Neither calculated nor measured, every value below is a machine-learned model's estimate of what the named method would find. Some random noise has been added.

The ML-predicted r²SCAN result for the interface segregation energy (lowest-energy interface site minus semiconductor bulk site) of interstitial nickel located at the Si (111)/Al boundary (remark: an idealized interface) is -1.4 eV.
For the best-site segregation energy (interface minus semiconductor interior) for the B_Ge substitutional defect located at the Ge (001)/Lu0.8Nb0.2O1.7 boundary (remark: an idealized interface; a learned potential made the glass), the ML-predicted r²SCAN value is -1.6 eV.
Applied to Ca on Ge's site next to interstitial Cl in alpha-quartz GeO2 (P3121), ML-predicted HSE gives the binding energy (positive if they attract) (between neutral defects) as about 3.7 eV.
In the case of the Sn (100)/Ti-terminated Ti2GaC (0001) (211 MAX structure) interface after the addition of 8.2e14 nitrogen atoms per square centimetre (remark: this method has passed no lab check, and failed one on pairs that react), the interfacial work of separation from ML-predicted r2SCAN+rVV10 is 1.2 J/m2.
[ML-predicted r2SCAN+rVV10] The relaxed separation work (lower of the values for leaving the impurity on the film or on the substrate) for a film of Al (001) on TaSi2 (11-21) (C40 structure) with an amount of boron equivalent to 1/4 ML at the interface (remark: this method has passed no lab check, and failed one on pairs that react) is 2.30 J/m2.
In ML-predicted r²SCAN, the interfacial segregation energy associated with one oxygen atom in an interstitial position at an interface site in the YGa6/Si (111) stack (remark: an idealized interface) is -0.69 eV.
For a germanium–barium defect pair (Ge_Sn–Ba_Sn) in tetragonal SnO, the binding energy Eb (positive = bound) for neutral defects at the ML-predicted HSE level of theory is 0.3 eV.
The ML-predicted r²SCAN number for the relaxed work of separation of an overlayer of Ni (001) on TiN (001) (rock salt structure) with oxygen at an areal density of 7.5 nm^-2 at the buried interface (remark: not checked against measurements) is about 1.8 J/m2.
Based on ML-predicted HSE, the E_bind (positive if bound) for neutral defects for the complex formed by a gold interstitial and a copper interstitial (Au(i)–Cu(i)) in hexagonal La2O3 (P-3m1) is estimated at about 4.2 eV.
If you need the complex binding energy (positive means attraction) for neutral defects for the Ca_Si-Ga_Si complex in Si, ML-predicted HSE gives about 1.0 eV.
Based on ML-predicted r²SCAN, the work of separation (relaxed, with the impurity staying on whichever surface gives the lower energy) for the Cd (0001)/V-terminated VB2 (0001) (aluminium diboride structure) stack with chlorine at a dose of 7.4e14 cm^-2 between the layers (remark: not checked against measurements) is estimated at 0.14 J/m2.
[ML-predicted HSE] The binding energy (positive if they attract) (between neutral defects) for the N_{Ge}–Ni_{Ge} pair in germanium (Ge) is 1.3 eV.
For the relaxed work of adhesion of the Rh (111)/PdCoO2 (01-12) (delafossite structure) junction incorporating a sheet density of 1.2e15 boron atoms per cm² (remark: not checked against measurements), ML-predicted r²SCAN yields 2.1 J/m2.
Turning to an overlayer of Ni (001) on O-terminated PtCoO2 (0001) (delafossite structure) with 4.2 atoms of nitrogen per square nanometre at the buried interface (remark: not checked against measurements), the ML-predicted r²SCAN work of separation (relaxed separated slabs minus the joined interface, per unit area, with the impurity on its preferred side) amounts to 1.9 J/m2.
When an extra titanium atom between lattice sites at the PtGa2/Si (111) interface (remark: an idealized interface) is treated with ML-predicted r²SCAN, the segregation energy (negative when the best interface site is more stable than a site inside the semiconductor) is -1.9 eV.
Entry for the tungsten interstitial where Zn meets Si (110) (remark: an idealized interface): ML-predicted r²SCAN segregation energy (minimum dopant energy over interface sites minus its energy within the semiconductor) = about -1.8 eV.
Estimated binding energy of the complex (positive means attraction) for neutral defects for a F-for-S substitution adjacent to a C-for-S substitution in cubic zinc monosulfide (ML-predicted HSE): about 3.3 eV.
